β-Ga2O3 (-201)–ZrGe interface by ML-r²SCAN with HSE06 band edges (remark: this method failed a lab check) -> n-type SBH -0.16 eV
CuZr2(211) surface (I4/mcm) by ML-r2SCAN -> r2SCAN-calculated adsorption energy E_ads for H2O -1.06 eV
Ti3O13V3 (P21/m) by ML-r²SCAN+U -> mh* 10.1 m_0
PbTl6I8 (R-3) by ML-r²SCAN+rVV10 -> conduction-band effective mass 0.63 m_0